Calculated results with some random noise added

approximate HSE06 hybrid DFT run on hafnium oxide in Pca2₁, #29, nitrogen atom occupying an oxygen lattice site paired with a fluorine atom occupying an oxygen lattice site (remark: F_O–N_O(+5) may not be converged) finished: (4+/5+) CTL above the VBM = 1.09 eV